Q: What does ML-r²SCAN+rVV10 give for Pt3Sn(111) on K-ended KMgF3(001) (cubic perovskite structure) (remark: this method failed a lab check)?
A: The separation work is 0.39 J/m².

Q: What does ML-r²SCAN+rVV10 with HSE06 band edges give for KNdTe₂(0001) covered by CuAu(110) (remark: this method failed a lab check; 4f levels left out)?
A: The n-type SBH is 1.78 eV.

Task: estimate the ML-r2SCAN result for Sr3Mn2Co7 [I4/mcm].
Answer: G 28.2 GPa

Task: estimate the ML-RPBE result for the (001) surface of Dy2Mg [I4/mmm].
Answer: H adsorption energy (RPBE) -0.66 eV

Task: estimate the ML-r²SCAN+rVV10 result for a SnSb₂Te₄(0001)/ZnGa₂Se₄(100) stack (remark: this method failed a lab check).
Answer: ideal work of separation (W_sep) 0.18 J/m²

Q: What does ML-r²SCAN on a learned potential's paths give for diffusion of interstitial aluminum in In-Al compound InAl₂ [#141] (path: the easiest)?
A: The activation energy for migration is 0.17 eV.

Task: estimate the ML-r2SCAN result for Ag with Hf in solid solution (900 K).
Answer: grain-boundary segregation free energy ΔG_seg -0.08 eV

Task: estimate the ML-r²SCAN with HSE06 band edges result for N on Si's site in BaBe2Si2O7 [Pmn21] (in the growth that favours it most) (remark: further charges may be stable).
Answer: formation energy ΔE_f with the Fermi level at the center of the bandgap 5.98 eV

Task: estimate the ML model of a dielectric-dependent hybrid + SOC result for Sr0.5Pb0.5Zr0.75Hf0.25O3/NaTa0.5Sb0.5O3 on PbZr0.25Ge0.75O3(001) (remark: this method failed a lab check).
Answer: conduction band step from Sr₀.₅Pb₀.₅Zr₀.₇₅Hf₀.₂₅O₃ to NaTa₀.₅Sb₀.₅O₃ -0.33 eV

Task: estimate the ML-r²SCAN with hybrid band edges result for amorphous Ba₀.₈Ga₀.₂O₀.₈N₀.₂ on a GaN substrate (remark: a learned potential made the glass; this method failed a lab check).
Answer: conduction-edge offset (barrier for electrons) 0.29 eV

Task: estimate the ML-HSE06 + SOC result for In0.5625Ga0.4375As0.875P0.125/In0.4375Al0.375Ga0.1875As on AlSb(001) (remark: this method failed a lab check).
Answer: valence band step from In₀.₄₃₇₅Al₀.₃₇₅Ga₀.₁₈₇₅As to In₀.₅₆₂₅Ga₀.₄₃₇₅As₀.₈₇₅P₀.₁₂₅ 0.13 eV

Q: What does ML-r2SCAN give for the (111) surface of Sr3PtIrO6 [C2/c] (from the bulk band edges)?
A: The ionization potential is 2.63 eV.